Machine-learning estimates for known or invented materials.

K<sub>2</sub>Na<sub>4</sub>Be<sub>2</sub>O<sub>5</sub> (P4<sub>2</sub>/mnm), substitutional aluminum impurity at the beryllium site
functional: ML-hybrid DFT (HSE06)
remark: further charges may be stable
trap depth E<sub>c</sub> − E<sub>t</sub> (0/+): 1.16 eV

GaAsO<sub>4</sub> (P3<sub>1</sub>21), substitutional sulfur impurity at the arsenic site
functional: ML-DD-RSH-CAM
remark: further charges may be stable
trap depth E<sub>c</sub> − E<sub>t</sub> (0/+): 1.63 eV

Mg<sub>3</sub>Si<sub>6</sub>AsRhSe<sub>16</sub> (P-3m1), substitutional bismuth impurity at the selenium site
functional: ML-DD-RSH-CAM
remark: further charges may be stable
trap depth E<sub>c</sub> − E<sub>t</sub> (0/+): 1.16 eV

ZnGeAs<sub>2</sub> (I-42d), substitutional aluminum impurity at the zinc site
functional: ML-r2SCAN with HSE06 band edges
remark: further charges may be stable
trap depth E<sub>c</sub> − E<sub>t</sub> (0/+): 0.00 eV

GaCl<sub>3</sub> (P4/nmm), gallium self-interstitial
functional: ML-DD-RSH-CAM
remark: further charges may be stable
trap depth E<sub>c</sub> − E<sub>t</sub> (0/+): 2.25 eV

CaY2HfO6 (Cc), Y vacancy
functional: ML-hybrid DFT (HSE06)
remark: further charges may be stable
trap depth E<sub>c</sub> − E<sub>t</sub> (0/+): 4.99 eV

MgSe (Fm-3m), substitutional bromine impurity at the selenium site
functional: ML-r2SCAN with HSE06 band edges
remark: further charges may be stable
trap depth E<sub>c</sub> − E<sub>t</sub> (0/+): 0.01 eV

HgCdS<sub>2</sub> (P-4m2), sulfur self-interstitial
functional: ML-r2SCAN with HSE06 band edges
remark: further charges may be stable
trap depth E<sub>c</sub> − E<sub>t</sub> (0/+): 0.57 eV

Sr<sub>2</sub>In<sub>2</sub>O<sub>5</sub> (Ima2), substitutional tin impurity at the indium site
functional: ML-r2SCAN with HSE06 band edges
remark: further charges may be stable
trap depth E<sub>c</sub> − E<sub>t</sub> (0/+): 0.00 eV

ZnV2O6 (Pbcn), Gd on Zn's site
functional: ML-r2SCAN with HSE06 band edges
remark: further charges may be stable; 4f levels left out
trap depth E<sub>c</sub> − E<sub>t</sub> (0/+): 0.74 eV

Bi14O16(SeO4)5 (C2), N on O's site
functional: ML-hybrid DFT (HSE06)
remark: further charges may be stable
trap depth E<sub>c</sub> − E<sub>t</sub> (0/+): 2.85 eV

LaSc2N3 (P3), interstitial N
functional: ML-DD-RSH-CAM
remark: further charges may be stable
trap depth E<sub>c</sub> − E<sub>t</sub> (0/+): 0.94 eV